Surrogate-model predictions

Crystal  Symmetry  Case  Method  Result
ferroelectric orthorhombic HfO2  -  substitutional Se on the O sublattice next to the O vacancy  surrogate HSE06  binding energy of the +4 complex 0.55 eV
θ-Al2O3  -  1NN complex of substitutional Mg on the Al site with the Zn-on-Al substitution  ML-estimated HSE06  stabilization energy of the pair in Mg_Al(0) + Zn_Al(0) → Mg_Al–Zn_Al(0) 0.47 eV
alpha-quartz SiO2  P3221  first-neighbour pair formed by a single P atom replacing O and C at a site normally held by O  estimated HSE06  fixed-charge binding energy (q = -3) -0.62 eV
rutile SnO2  -  Hf_Sn substitution paired with an extra, interstitial oxygen atom  ML-predicted HSE06  binding energy, neutral complex from neutral partners 0.6 eV
sinoite (Si2N2O)  -  Si on O's site next to interstitial K  surrogate HSE06  fixed-charge binding energy for Si_O(+2) + K_i(+1) → Si_O–K_i(+3) -0.78 eV
wurtzite AlN  P63mc  Na_Al-Sn_Al complex  estimated HSE06  neutral complex dissociation energy 4.23 eV
diamond cubic Si  Fd-3m  extra, interstitial Mn atom beside Sb substituting for Si  ML-estimated HSE06  binding energy (positive if they attract) (Sb_Si(+1) + Mn_i(0) → Sb_Si–Mn_i(+1)) 0.07 eV
4H-SiC  -  nearest-neighbour configuration of Sc at a site normally held by Si and an extra Cr atom between lattice sites  ML-predicted HSE06  binding energy (positive if they attract) (Sc_Si(-1) + Cr_i(+2) → Sc_Si–Cr_i(+1)) 1.67 eV
zinc-blende GaP  -  F on P's site next to Mg on Ga's site  ML-HSE06  binding energy associated with F_P(+1) + Mg_Ga(-1) → F_P–Mg_Ga(0) 1.36 eV
crystalline InGaZnO4, with Ga and Zn ordered in rows  -  nearest-neighbour pair of the Y_Zn substitutional defect and interstitial Li  surrogate HSE06  neutral binding energy -0.26 eV
bixbyite Y2O3  -  Si atom occupying an Y site beside B on the Y site  estimated HSE06  charge-neutral pair binding energy 1.07 eV
HfZrO4  Pc  B_Hf substitution paired with substitutional Lu on the Zr sublattice, an ordered alloy  ML-HSE06  binding energy at E_F = the host's own trapped hole's level 1.02 eV
alpha-BeO  -  Zr on Be's site next to interstitial H  ML-estimated HSE06  binding energy (positive if they attract) (between neutral defects) 4.03 eV
h-BN  -  Ca_B-Ga_B complex  ML-HSE06  energy gain upon Ca_B(+1) + Ga_B(0) → Ca_B–Ga_B(+1) 0.84 eV
rutile GeO2  P42/mnm  nearest-neighbor pair of a Ni atom at an interstitial site and a Mn_i interstitial  surrogate HSE06  neutral binding energy 0.73 eV
alpha-GaN  -  Zn_Ga substitutional defect paired with the Co_i defect at nearest-neighbour distance  ML-HSE06  complex binding energy for total charge +2 1.6 eV
bulk 2H-WSe2  -  Ge on W's site next to Si on W's site  ML-estimated HSE06  binding energy (positive if they attract) (Ge_W(-2) + Si_W(-1) → Ge_W–Si_W(-3)) -0.61 eV
germanium-I  -  defect pair of substitutional B and substitutional vanadium  surrogate hybrid DFT (HSE06)  pair binding energy for neutral defects (energy released on pairing) 1.05 eV
monoclinic ZrO2  P21/c  Cu_i-Zr_i complex  ML-predicted HSE06  binding energy (positive if they attract) (Fermi level at the conduction band's bottom) 0.84 eV
β-Ga2O3  -  complex of Zr substituting for Ga and substitutional Y on the Ga site at nearest-neighbour separation  estimated HSE06  binding energy with the Fermi level at the conduction band's bottom 0.07 eV
hafnon, HfSiO4  -  W on Si's site next to a vacancy of O  surrogate HSE06  stabilization energy of the pair in W_Si(-1) + v_O(0) → W_Si–v_O(-1) 2.27 eV
bixbyite In2O3  -  As_O-W_In complex  ML-predicted HSE06  energy released by the reaction As_O(-1) + W_In(+3) → As_O–W_In(+2) 1.93 eV
zinc-blende InP  -  F_P substitutional defect in the first coordination shell of Ta substituting for In  ML-HSE06  binding energy at E_F = mid-gap 0.14 eV
zinc-blende GaAs  F-43m  substitutional Lu on the Ga site next to Si on the As sublattice  surrogate HSE06  binding energy with the Fermi level at mid-gap -0.12 eV